formula  method  remark  unrelaxed work of separation [J/m²]
largely disordered Hf3Ir/a-HfSiO4  ML-r2SCAN  a learned potential made the glass  3.31
ZnTa on amorphous HfO2  ML-r2SCAN  a learned potential made the glass  1.45
crystalline Ti3NbN4/a-Al2O3  ML-r2SCAN  a learned potential made the glass  1.22
TcSb on amorphous Al2O3  ML-r2SCAN  a learned potential made the glass  0.16
crystalline Ti/a-ZrO2, with 2 O/nm² at the interface  ML-r2SCAN  a learned potential made the glass  4.97
crystalline W3Al on amorphous ZrO2  ML-r2SCAN  a learned potential made the glass  3.10
Pt3Si/a-HfSiO4  ML-r2SCAN  a learned potential made the glass  0.75
crystalline Hf3YC4/a-HfO2  ML-r2SCAN  a learned potential made the glass  3.58
largely disordered PbTa/a-HfSiO4, with 2 O/nm² at the interface  ML-r2SCAN  a learned potential made the glass  0.90
crystalline W3Ir/a-Al2O3, with 7 O/nm² at the interface  ML-r2SCAN  a learned potential made the glass  1.61
Pt3Rh on amorphous Al2O3  ML-r2SCAN  a learned potential made the glass  1.23
AlBe/a-SiO2  ML-r2SCAN  a learned potential made the glass  1.14
TcMo/a-ZrO2  ML-r2SCAN  a learned potential made the glass  2.88
MoTi/a-SiO2  ML-r2SCAN  a learned potential made the glass  2.83
AlLa/a-Al2O3  ML-r2SCAN  a learned potential made the glass  2.35
CuZn on amorphous ZrO2  ML-r2SCAN  a learned potential made the glass  0.99
V3Ru on amorphous HfO2  ML-r2SCAN  a learned potential made the glass  3.17
crystalline Ta3WC4 on amorphous Al2O3 with 7 O/nm² between them  ML-r2SCAN  a learned potential made the glass  1.71
crystalline W3Tc/a-ZrO2  ML-r2SCAN  a learned potential made the glass  2.93
Be3Sc on amorphous Al2O3  ML-r2SCAN  a learned potential made the glass  3.27
crystalline Hf3Nb on amorphous Al2O3 with 7 O/nm² between them  ML-r2SCAN  a learned potential made the glass  2.32
crystalline Ti3VN4 on amorphous ZrO2  ML-r2SCAN  a learned potential made the glass  1.91
Hf3Ti/a-ZrO2, with 2 O/nm² at the interface  ML-r2SCAN  a learned potential made the glass  4.40
MgTa/a-HfSiO4  ML-r2SCAN  a learned potential made the glass  1.40
largely disordered Tl3Ni/a-Al2O3  ML-r2SCAN  a learned potential made the glass  0.38
crystalline Mo3AlC4/a-HfSiO4, with 2 O/nm² at the interface  ML-r2SCAN  a learned potential made the glass  1.69
Bi3Sb on amorphous HfO2  ML-r2SCAN  a learned potential made the glass  0.27
crystalline Mo3PtC4/a-Al2O3, with 4.5 O/nm² at the interface  ML-r2SCAN  a learned potential made the glass  2.14
crystalline Os3Tc on amorphous HfO2  ML-r2SCAN  a learned potential made the glass  1.85
GaZn/a-Al2O3  ML-r2SCAN  a learned potential made the glass  0.75
Pd3La/a-Al2O3  ML-r2SCAN  a learned potential made the glass  1.93
AlFe/a-HfO2  ML-r2SCAN  a learned potential made the glass  2.14